Estimated by a model fitted to DFT

With surrogate HSE06, we obtain for a complex of zinc in place of one aluminum atom and interstitial lithium in theta-Al2O3 a binding energy for Zn_Al(0) + Li_i(+1) → Zn_Al–Li_i(+1) of 0.26 eV.
Calculations on In at an Al site paired with a N vacancy in wurtzite AlN with estimated HSE06 yield a binding energy (positive if they attract) (In_Al(0) + v_N(-1) → In_Al–v_N(-1)) of 1.53 eV.
Calculations on a Sr_In substitution next to interstitial chlorine in bixbyite In2O3 with ML-predicted HSE06 yield a binding energy (positive if they attract) (between neutral defects) of 2.73 eV.
Calculations on a complex of a single Zr vacancy and a single C atom replacing Zr at nearest-neighbour separation in monoclinic ZrO2 with ML-HSE06 yield a neutral-state association energy of 1.09 eV.
Calculations on substitutional Hf on the Si sublattice paired with Sc substituting for Si in α-quartz SiO2 with surrogate HSE06 yield a binding energy (positive if they attract) (between neutral defects) of 0.34 eV.
With ML-predicted HSE06, we obtain for Al on In's site next to Nb on In's site in zinc-blende InP a stabilization energy of the pair in Al_In(0) + Nb_In(+1) → Al_In–Nb_In(+1) of -0.02 eV.
Calculations on substitutional S on the O site as a nearest neighbour of the Cr interstitial in monoclinic HfO2 with ML-HSE06 yield a stabilization energy of the pair in S_O(0) + Cr_i(+2) → S_O–Cr_i(+2) of 0.59 eV.
With ML-estimated HSE06, we obtain for C on Mo's site next to interstitial Na in 2H-MoS2 in P63/mmc a charge-neutral pair binding energy of 1.84 eV.
With surrogate DFT-HSE06, we obtain for a fluorine-for-tellurium substitution paired with vanadium in an interstitial position in zinc-blende CdTe a pairing energy ((F(Te)-vanadium(i))^• formed from F(Te)^• + vanadium(i)^×, > 0 is attractive) of 0.59 eV.
With ML-estimated HSE06, we obtain for substitutional As on the Hf site and C occupying one Hf site side by side in HfZrO4 in Pc (an ordered alloy) a binding energy of the complex formed via As_Hf(-3) + C_Hf(-2) → As_Hf–C_Hf(-5) of 0.68 eV.
With estimated HSE06, we obtain for a complex of C at a Si site and substitutional In on the Si sublattice in 4H-SiC a binding energy when E_F lies at the conduction band's bottom of 0.2 eV.
Calculations on Pd in place of one Si atom beside an Ag atom occupying a Si site in silicon with ML-estimated HSE06 yield a binding energy (positive if they attract) (Ag_Si(0) + Pd_Si(+1) → Ag_Si–Pd_Si(+1)) of 1.55 eV.
With ML-estimated HSE06, we obtain for Hf substituting for Ga beside Ga on the As site in zinc-blende GaAs a fixed-charge binding energy (q = 0) of 0.61 eV.
Calculations on a nearest-neighbor pair of S on the N site and substitutional B on the Si sublattice in beta-Si3N4 with ML-HSE06 yield a binding energy evaluated at the conduction band's bottom of -0.14 eV.
Calculations on F at a site normally held by O directly beside Mg substituting for Ge in α-quartz GeO2 with ML-estimated HSE06 yield a reaction energy gain for F_O(+1) + Mg_Ge(+1) → F_O–Mg_Ge(+2) of 1.11 eV.
Calculations on S at a site normally held by O next to substitutional Br on the O site in beta-Ga2O3 in C2/m with surrogate HSE06 yield an energy lowering upon pairing, Br_O(+1) + S_O(+2) → Br_O–S_O(+3) of -0.33 eV.